Rough figures, taken from calculations and perturbed at random

With approximate HSE06 hybrid DFT, we obtain for the vacancy–arsenic complex (v_Ge–As_Ge) in Ge an E_bind (energy cost of separating the pair) for As_Ge (q = +1) + v_Ge (q = -2) ⇌ (As_Ge–v_Ge) (q = -1) of 1.09 eV.
With approximate HSE06 hybrid DFT, we obtain for the magnesium–arsenic complex (Mg_Si–As_Si) in alpha-quartz SiO2 in P3221 (remark: As_Si–Mg_Si(-3) has rearranged away from the named sites; the host may rearrange around As_Si–Mg_Si(-3); As_Si–Mg_Si(-3) may not be converged) an E_bind (energy cost of separating the pair) for n-type limit, EF = Ec of -1.22 eV.
With approximate HSE06 hybrid DFT, we obtain for the hafnium–hafnium complex (Hf_Al–Hf_Al) in theta-Al2O3 in C2/m an E_bind (energy cost of separating the pair) for neutral pair from neutral constituents of 0.78 eV.
Calculations on the sodium–zinc complex (Na_i–Zn_Si) in Si with approximate HSE06 hybrid DFT yield an E_bind (energy cost of separating the pair) for Zn_Si (q = -1) + Na_i (q = +1) ⇌ (Zn_Si–Na_i) (q = 0) of 1.09 eV.
Calculations on the lithium–aluminum complex (Li_Ga–Al_Ga) in GaN with approximate HSE06 hybrid DFT yield an E_bind (energy cost of separating the pair) for neutral pair from neutral constituents of 0.33 eV.
With approximate HSE06 hybrid DFT, we obtain for the yttrium–calcium complex (Y_Al–Ca_Al) in AlN an E_bind (energy cost of separating the pair) for Ca_Al (q = +1) + Y_Al (q = 0) ⇌ (Ca_Al–Y_Al) (q = +1) of 0.18 eV.
Calculations on the vacancy–aluminum complex (v_O–Al_Ga) in β-Ga2O3 in C2/m with approximate HSE06 hybrid DFT (remark: Al_Ga–v_O(+2) has rearranged away from the named sites) yield an E_bind (energy cost of separating the pair) for EF = Ev + Eg/2 of -0.26 eV.
Calculations on the silicon–scandium complex (Si_Hf–Sc_Hf) in monoclinic HfO2 with approximate HSE06 hybrid DFT yield an E_bind (energy cost of separating the pair) for EF = Ev + Eg/2 of 0.25 eV.
Calculations on the gallium–fluorine complex (Ga_Hf–F_O) in ordered Hf0.5Zr0.5O2 in Pc (ordered arrangement of the alloy atoms) with approximate HSE06 hybrid DFT yield an E_bind (energy cost of separating the pair) for F_O (q = +1) + Ga_Hf (q = -1) ⇌ (F_O–Ga_Hf) (q = 0) of 0.81 eV.
Calculations on Si on B's site next to a vacancy of B in cubic BAs in F-43m with approximate HSE06 hybrid DFT yield an E_bind (energy cost of separating the pair) for Si_B (q = +1) + v_B (q = -1) ⇌ (Si_B–v_B) (q = 0) of 1.14 eV.
Calculations on the vacancy–gallium complex (v_Si–Ga_Si) in 4H-SiC in P63mc with approximate HSE06 hybrid DFT (remark: Ga_Si–v_Si(-1) can rearrange into a lower defect; Ga_Si–v_Si can rearrange into a lower defect; v_Si can rearrange into a lower defect) yield an E_bind (energy cost of separating the pair) for Ga_Si (q = -1) + v_Si (q = 0) ⇌ (Ga_Si–v_Si) (q = -1) of -0.26 eV.
Calculations on the scandium–nitrogen complex (Sc_Zr–N_O) in monoclinic ZrO2 in P21/c with approximate HSE06 hybrid DFT (remark: N_O–Sc_Zr(0) is lower with its parts further apart) yield an E_bind (energy cost of separating the pair) for neutral pair from neutral constituents of 2.01 eV.
Calculations on the nitrogen–aluminum complex (N_O–Al_Sc) in cubic Sc2O3 in Ia-3 with approximate HSE06 hybrid DFT yield an E_bind (energy cost of separating the pair) for Al_Sc (q = 0) + N_O (q = 0) ⇌ (Al_Sc–N_O) (q = 0) of 0.24 eV.
Calculations on the indium–indium complex (In_Sn–In_Sn) in rutile SnO2 in P42/mnm with approximate HSE06 hybrid DFT yield an E_bind (energy cost of separating the pair) for In_Sn (q = -1) + In_Sn (q = -1) ⇌ (In_Sn–In_Sn) (q = -2) of -0.14 eV.
With approximate HSE06 hybrid DFT, we obtain for the strontium–strontium complex (Sr_La–Sr_La) in A-type La2O3 (remark: the host may rearrange around Sr_La–Sr_La(0)) an E_bind (energy cost of separating the pair) for neutral pair from neutral constituents of 1.38 eV.
With approximate HSE06 hybrid DFT, we obtain for the gallium–boron complex (Ga_As–B_Ga) in GaAs (remark: B_Ga–Ga_As can rearrange into a lower defect) an E_bind (energy cost of separating the pair) for B_Ga (q = 0) + Ga_As (q = +1) ⇌ (B_Ga–Ga_As) (q = +1) of 0.49 eV.